Compound	Case	Functional	Remark	Defect formation energy E_f (EF at midgap, most favorable chemical potentials) [eV]
hyperkagome Na4Ir3O8	point defect H_i	an ML model of the study of a defect (r2SCAN, against HSE06's band edges)	further charges may be stable	0.67